At the ML-HSE06 level, Na2VH2F8 (C2/m, #12) shows a high-frequency dielectric constant ε_∞ of 2.02.
At the ML-r²SCAN on a learned potential's paths level, B migration by the vacancy mechanism in HfTa3B8 (P6/mmm) (path: the easiest) shows a migration energy of 1.52 eV.
According to ML-HSE06, DyTlBi4Cl2O8 (P3, #143) (remark: 4f levels left out) has a predicted band gap of 2.48 eV.
According to an ML model of the study of a defect (r²SCAN, against HSE06's band edges), interstitial H in TaON (C2/m) (remark: further charges may be stable) has a defect formation energy at mid-gap under the most favorable growth conditions of 0.11 eV.
At the ML-PBEsol level, the (116) surface of CuNi2Ir (I4/mmm) shows a surface energy of 2.36 J m-2.
According to an ML model of a dielectric-dependent hybrid + spin-orbit coupling, the KSbO3–PbTiO3 heterointerface, coherently strained to (001)-oriented K0.5Na0.5TaO3 (remark: this method failed a lab check) has an electron barrier from KSbO3 into PbTiO3 of 2.43 eV.
At the ML-DD-RSH-CAM level, zirconium at the lanthanum position in lanthanum borate (P21/m, #11) (remark: further charges may be stable) shows an acceptor level (0/-) above E_v of 6.89 eV.
At the ML-r²SCAN+rVV10 level, monolayer GaTe on Ir(100) shows a work of adhesion W_adh for rigid separation of 1.63 J m-2.
At the ML-r2SCAN level, Ni2BiTe(0001) (P-6m2, #187) shows a work function of 4.66 eV.
According to ML-r2SCAN, amorphous boron lanthanum silicon oxide (B0.46La0.42Si0.12O1.56) (remark: a learned potential made the glass) has a static dielectric constant ε_0 of 12.9.
At the ML-r2SCAN level, La16Zn13 (P-62m, #189) shows a Drude plasma frequency of 1.79 eV.
At the ML-HSE06 + spin-orbit coupling level, the InxGa1−xP (x = 0.3125)–MgS1−xSex (x = 0.75) heterointerface, coherently strained to (001)-oriented InP (remark: this method failed a lab check) shows an electron barrier from In0.3125Ga0.6875P into MgS0.25Se0.75 of 0.53 eV.
According to ML-r²SCAN+rVV10, MgIn3Bi (P-1, #2) has a compression modulus of 41.4 GPa.
According to ML-r2SCAN, Y3GeAs2 (Immm, #71) has a shear modulus G of 42.9 GPa.
At the ML-r2SCAN level, a-HfO2 with a largely disordered TiV overlayer (remark: a learned potential made the glass) shows a work of adhesion W_ad for rigid separation of 4.30 J m-2.
According to ML-r²SCAN+rVV10 with HSE06 band edges, the MgAl2O4 (110) [Fd-3m]/CuInS2 (110) [I-42d] interface has a hole barrier from MgAl2O4 into CuInS2 of -3.03 eV.
At the ML-HSE06 level, zirconium at the actinium position in Ac2Si3O9 (P63/m, #176) (remark: further charges may be stable) shows a donor level (+/0) above E_v of 4.72 eV.
At the ML-r²SCAN+rVV10 with HSE06 band edges level, Ba2HfS4 (001) [I4/mmm] covered by Cu2GeTe3 (010) [Imm2] (remark: this method failed a lab check) shows an n-type SBH of 0.16 eV.
According to ML-r²SCAN+rVV10 with HSE06 band edges, P63/mmc NbSe2(0001) on Fm-3m CaS(100) (remark: this method failed a lab check) has an n-type SBH of 2.98 eV.
According to ML-r2SCAN, Y3TaO7(010) (Cmcm, #63) (from the bulk band edges) has an ionisation energy of 5.97 eV.
According to ML-r2SCAN, Zr6As2O (P4/mnc) has a predicted band gap of 0.00 eV.
According to ML-r²SCAN+rVV10, Rb3U2NpS6 (C2/m, #12) has a predicted band gap of 0.03 eV.
At the ML-r²SCAN+rVV10 level, Ce(001) on ZrO2(−111) (baddeleyite structure) (remark: this method failed a lab check) shows a work of separation W_sep of 1.77 J m-2.
At the ML-G0W0 with spin-orbit coupling level, In6VIO14F2 (Cmcm) shows a predicted band gap of 3.22 eV.
According to ML-r2SCAN, Hf3Si9B36C (R3m, #160) (for T = 300 K) has a lattice contribution to thermal conductivity in the isotopically pure limit of 16.8 W m⁻¹ K⁻¹.
At the ML-HSE06 level, Sr2NbWN5 (Cc, #9) shows a predicted band gap of 2.79 eV.
At the ML-r2SCAN level, a ScNi contact to AlN (0001) shows an interfacial energy of 1.47 J m-2.
According to ML-HSE06 + spin-orbit coupling, the AlxGa1−xSb (x = 0.5)–InP heterointerface, coherently strained to (001)-oriented GaSb (remark: this method failed a lab check) has an electron barrier from Al0.5Ga0.5Sb into InP of -0.86 eV.
At the ML-r²SCAN+rVV10 with HSE06 band edges level, the SnO (001) [P4/nmm]/Bi2TeO5 (100) [Aem2] interface shows a hole barrier from SnO into Bi2TeO5 of 1.86 eV.
According to ML-r2SCAN, a-Al2O3 with a crystalline Au3BeN4 overlayer, with 4.5 interfacial O atoms per nm² (remark: a learned potential made the glass) has a work of adhesion W_ad for rigid separation of 2.45 J m-2.
According to ML-r2SCAN, Y7Al2In4Ni6Ir (Cmcm, #63) has a Drude plasma frequency of 2.60 eV.
At the ML-r²SCAN+rVV10 level, Li2BaBr4 (I4/mmm) (remark: without LO-TO splitting) shows a highest-frequency Γ mode without LO–TO splitting of 289 cm-1.